# Surrogate-model predictions for known or invented materials

compound	symmetry	case	theory	remark	result
crystalline NbRh on amorphous Al2O3 with 7 O/nm² between them	-	-	ML-DFT-r2SCAN	a learned potential made the glass	unrelaxed work of separation 2.5 J m-2
Mo-Ni compound Mo₃Ni	No. 223	(211)-oriented surface	ML-DFT-r2SCAN	-	surface formation energy 2.9 J m-2